Estimates, from a fitted model

Each compound, then its ML-estimated thermal conductivity κ [W/(m K)]
RbZn4Nb3: 12.6
Cu₃NbS₃.₈₁Ga₀.₁₉: 3.77
Lu3CrO6 [R-3]: 4.43
CsSbAg₂: 0.58
Zr₁.₁₂Ir₀.₈₃₃Pt₀.₁₄₇As₀.₉: 2.80
Ca₂GeAs₂: 1.74
Sr2Zr6Te11: 2.05
As₃Pd: 11.2
AsGdRh: 5.9
trigonal YbSiTe₃ [No. 147]: 0.91
Sr₄GdB₃O₁₀: 1.53
RbCuBr₃: 0.66
Zn₃Si₂Te₆: 2.13
LiSrHg: 19.9
KTl3Se2: 0.55
Ga5AgS8: 1.92
YAsCu: 2.83
EuAl1.92Si0.08Se4: 1.34
Cs₂ZnV₂O₆Br₂: 0.98
Mn₃Ni₂Sn₄: 10.1
CuFe₅O₁₅P₂Ti₂: 2.61
RbSmTe₁.₉₅S₀.₀₅: 1.29
Zr₀.₆₂SbTi₀.₃₈Co: 12.2
K2YLuF8: 2.74